Estimated by a model fitted to DFT

{"compound": "trigonal Ge2Sb2Te5(0001)/orthorhombic Cd2GeAs4(100)", "method": "ML-r2SCAN+rVV10", "work of separation [J/m²]": 0.4}
{"compound": "orthorhombic CaTi2O4(001)/hexagonal InGaO3(10-12)", "method": "ML-r2SCAN+rVV10", "remark": "this method failed a lab check: work of separation", "work of separation [J/m²]": 2.09}
{"compound": "AlB2-type YSi2(10-11)/layered LiNbO2(0001)", "method": "ML-r2SCAN+rVV10", "remark": "this method failed a lab check: work of separation", "work of separation [J/m²]": 0.61}
{"compound": "monoclinic HfO2(10-1)/trigonal CaCd2As2(10-11)", "method": "ML-r2SCAN+rVV10", "work of separation [J/m²]": 0.94}
{"compound": "tetragonal CoPt(101)/cubic Si(100)", "method": "ML-r2SCAN+rVV10", "remark": "this method failed a lab check: work of separation", "work of separation [J/m²]": 3.29}
{"compound": "orthorhombic Nb5B6(010)/tetragonal MgF2(110)", "method": "ML-r2SCAN+rVV10", "remark": "this method failed a lab check: work of separation", "work of separation [J/m²]": 0.96}
{"compound": "rhombohedral Ti2O3(11-20)/orthorhombic ScSi(010)", "method": "ML-r2SCAN+rVV10", "work of separation [J/m²]": 1.52}
{"compound": "α-Ge3N4(10-10)/rhombohedral CuAlO2(01-12)", "method": "ML-r2SCAN+rVV10", "work of separation [J/m²]": 1.39}
{"compound": "orthorhombic CaTi2O4(010)/cubic PrB6(111)", "method": "ML-r2SCAN+rVV10", "work of separation [J/m²]": 1.78}
{"compound": "tetragonal Mn3Ga(001)/fcc Au(111)", "method": "ML-r2SCAN+rVV10", "work of separation [J/m²]": 3.27}
{"compound": "TaN(11-20) (P-62m)/tetragonal WB(001)", "method": "ML-r2SCAN+rVV10", "work of separation [J/m²]": 2.49}
{"compound": "fcc Pt(111)/tetragonal TiSb2(112)", "method": "ML-r2SCAN+rVV10", "work of separation [J/m²]": 3.2}
{"compound": "pyrite-type PdAs2(110)/spinel Mg2GeO4(110)", "method": "ML-r2SCAN+rVV10", "remark": "this method failed a lab check: work of separation", "work of separation [J/m²]": 1.46}
{"compound": "SiC(110) (F-43m)/cubic Mg2Ge(110)", "method": "ML-r2SCAN+rVV10", "work of separation [J/m²]": 2.27}
{"compound": "cubic HoTl(111)/cubic VN(100)", "method": "ML-r2SCAN+rVV10", "work of separation [J/m²]": 1.88}
{"compound": "I4/mmm KrF2(112) on Pnma YCuS2(100)", "method": "ML-r2SCAN+rVV10", "work of separation [J/m²]": 1.8}
{"compound": "bcc V(110)/cubic BN(100)", "method": "ML-r2SCAN+rVV10", "remark": "this method failed a lab check: work of separation", "work of separation [J/m²]": 5.09}
{"compound": "Pm-3m ScRh3(100) on P63/mmc PtSn(10-10)", "method": "ML-r2SCAN+rVV10", "work of separation [J/m²]": 3}
{"compound": "Cmcm SrSn(111) on I4/m Ga2Te5(101)", "method": "ML-r2SCAN+rVV10", "remark": "this method failed a lab check: work of separation", "work of separation [J/m²]": 1.15}
{"compound": "monoclinic MoO2(10-1)/orthorhombic TaNi3(001)", "method": "ML-r2SCAN+rVV10", "work of separation [J/m²]": 2.2}
{"compound": "hexagonal Mo2GaC(0001)/cubic Ge(110)", "method": "ML-r2SCAN+rVV10", "remark": "this method failed a lab check: work of separation", "work of separation [J/m²]": 3.67}
{"compound": "orthorhombic Ir3Si4(100)/orthorhombic ScGe2(001)", "method": "ML-r2SCAN+rVV10", "work of separation [J/m²]": 2.55}
{"compound": "cubic ScAl3(111)/C40 TaGe2(0001)", "method": "ML-r2SCAN+rVV10", "work of separation [J/m²]": 2.97}
{"compound": "Pn-3m SiC2N4(100) on Cmcm TlI(001)", "method": "ML-r2SCAN+rVV10", "work of separation [J/m²]": 0.3}